Machine-learning estimates, not calculations

- Mo$_{3}$Ga(110) [Pm-3n] with a Bi$_{2}$Ir$_{2}$O$_{7}$(100) [Fd-3m] overlayer: surrogate r2SCAN+rVV10 work of separation (WoS) 3.85 J m-2
- Li$_{3}$As(0001) [P6$_{3}$/mmc] with a Mo$_{2}$N(100) [I4$_{1}$/amd] overlayer: surrogate r2SCAN+rVV10 (remark: this method failed a lab check: work of separation) work of separation (WoS) 1.35 J m-2
- VH$_{2}$(111) [Fm-3m] with a CoGa$_{3}$(111) [P4$_{2}$/mnm] overlayer: surrogate r2SCAN+rVV10 work of separation (WoS) 1.96 J m-2
- Cs$_{2}$TeCl$_{6}$(110) [Fm-3m] with a BaZrN$_{2}$(001) [P4/nmm] overlayer: surrogate r2SCAN+rVV10 work of separation (WoS) 0.51 J m-2
- ErSb(100) [Fm-3m] with a TiSe(10-10) [P6$_{3}$/mmc] overlayer: surrogate r2SCAN+rVV10 work of separation (WoS) 0.72 J m-2
- Pmmn Ag3Sn(001) on Fm-3m Rh(111): surrogate r2SCAN+rVV10 work of separation (WoS) 3.09 J m-2
- AgMg(110) on PbO(001) (litharge structure): surrogate r2SCAN+rVV10 (remark: this method failed a lab check: a work of adhesion's change between two substrates) interfacial cleavage energy 0.46 J m-2
- Li$_{3}$N(11-20) [P6/mmm] with an Al(110) [Fm-3m] overlayer: surrogate r2SCAN+rVV10 (remark: this method failed a lab check: work of separation) work of separation (WoS) 1.86 J m-2